Machine-learning estimates, not calculations

Task: estimate the ML-estimated HSE06 result for diffusion of interstitial Nb in α-quartz SiO₂ (q = +1).
Answer: migration barrier 1.06 eV

Q: What does surrogate r2SCAN give for O-vacancy-assisted migration of O-site I in monoclinic HfO₂ (q = +1)?
A: The migration barrier is 3.19 eV.

Task: estimate the ML-r2SCAN result for diffusion of interstitial Hf in zinc-blende GaP (q = +1).
Answer: migration barrier 1.79 eV

Q: What does surrogate r2SCAN give for Si-vacancy-assisted migration of Si-site N in 4H-SiC (q = -3)?
A: The migration barrier is 5.18 eV.

Task: estimate the surrogate HSE06 result for diffusion of interstitial Ni in rutile TiO₂ (q = +4).
Answer: migration barrier 1.85 eV

Q: What does estimated r2SCAN give for diffusion of interstitial Se in θ-Al₂O₃ (q = +2)?
A: The migration barrier is 0.66 eV.

Task: estimate the ML-r2SCAN result for Ta migration by the interstitial mechanism in InGaZnO4 (P2/m) (ordered crystalline, charge +2).
Answer: migration barrier 1.08 eV

Q: What does ML-estimated r2SCAN give for P-vacancy-assisted migration of P-site I in zinc-blende InP (q = -1)?
A: The migration barrier is 2.62 eV.

Task: estimate the ML-estimated r2SCAN result for O-vacancy-assisted migration of O-site Cl in tetragonal ZrO₂ (q = +3).
Answer: migration barrier 1.39 eV

Q: What does surrogate HSE06 give for diffusion of interstitial Nb in rutile GeO₂ (q = +1)?
A: The migration barrier is 1.81 eV.